InRb3S3 (C2/m)
functional: ML-hybrid DFT (HSE06)
predicted bandgap: 3.32 eV

Ti3Mg2O8 (P6_3mc), Ti-site Al (Al_Ti)
functional: ML-hybrid DFT (HSE06)
remark: further charges may be stable
trap level Et − Ev (0/-): 1.09 eV

ZrLiSiBr5 (P-6)
functional: ML-hybrid DFT (HSE06)
predicted bandgap: 1.37 eV

Sc2Li3LuS6 (R3)
functional: ML-DFT (r2SCAN)
predicted bandgap: 2.21 eV

Ti3K5ON5 (Ima2)
functional: ML-DFT (r2SCAN)
remark: without LO-TO splitting
highest Γ-point phonon frequency: 869 cm-1

P-421m BaTe3(100) on I41/amd HfSiO4(100)
functional: ML-r2SCAN+rVV10 with HSE06 band edges
valence band step from HfSiO4 to BaTe3: 3.45 eV

Lu3Si5–Ga2AsP(001) interface
functional: ML-DFT (r2SCAN)
specific interfacial energy: 0.04 J m⁻²

amorphous Nb56Ti36Ta8 oxide
functional: ML-r2SCAN+rVV10
remark: a learned potential made the glass
E: 85 GPa

Nd2SrO4 (Pnma)
functional: ML-r2SCANh
high-frequency dielectric constant: 3.90

Sn8ZnBe7N16 (I-4)
functional: ML-DFT (r2SCAN)
bulk elastic modulus: 167 GPa

CdZn3Ge2Te7 (P6_3)
functional: ML-r2SCAN+rVV10
orientation-averaged linear expansion coefficient α(300 K): 8.6 ppm/K

CoSi2(111)/WS2 monolayer junction
functional: ML-r2SCAN+rVV10 with HSE06 band edges
remark: this method failed a lab check
ΦBn: 1.32 eV

WScCa2O6 (P2_1/c)
functional: ML-r2SCAN+U
effective hole mass: 4.7 m_e

Fm-3m NdTe(100) on Cmcm CaTi2O4(001)
functional: ML-r2SCAN+rVV10
remark: this method failed a lab check
work of separation W_sep: 1.14 J m⁻²

amorphous indium-germanium-tellurium-sulfur (41 at.% In, 19 at.% Ge, 9 at.% Te and 31 at.% S)
functional: ML-r2SCAN with HSE06's shift
remark: a learned potential made the glass; this method failed a lab check
predicted E_Tauc: 0.45 eV

β-Ga1.75Al0.25O3/β-In0.5Al0.5GaO3 interface grown on β-Y0.5B1.5O3(001)
functional: an ML model of a dielectric-dependent hybrid + spin-orbit coupling
remark: this method failed a lab check
conduction band step from β-Al0.25Ga1.75O3 to β-Al0.5In0.5GaO3: -0.31 eV

Re (rhenium) (P6_3/mmc), dilute Ir solute
functional: ML-DFT (r2SCAN)
solution enthalpy referenced to the pure solute element: -0.68 eV

amorphous Zn75Sb13Al12 oxide
functional: ML-r2SCAN+rVV10
remark: a learned potential made the glass
E_form: -1.80 eV atom⁻¹

Pt3ThLi2Sr4F26 (P2_1)
functional: ML-DFT (r2SCAN)
effective hole mass: 31.6 m_e

AlInZnO4 (Cmcm), O-site N (N_O)
functional: ML-r2SCAN with HSE06 band edges
remark: further charges may be stable
trap level Et − Ev (0/-): 1.50 eV

a-K27.6La14.3B9.2O49
functional: ML-r2SCAN with HSE06's shift
remark: a learned potential made the glass; this method failed a lab check
predicted E_Tauc: 4.28 eV

IrPd6Ge (P4/mmm)
functional: ML-DFT (r2SCAN)
bulk elastic modulus: 198 GPa

Sn2HfO6 (Pca2_1)
functional: ML-DFT (r2SCAN)
bulk elastic modulus: 201 GPa

MgCdSi2As4 (I-4)
functional: ML-DFT (r2SCAN)
CBM effective mass: 0.268 m_e